Surrogate-model predictions.

With ML-r2SCAN, we obtain for Li2ScFeCu7 (P-6, #174) a formation enthalpy of -0.01 eV atom⁻¹.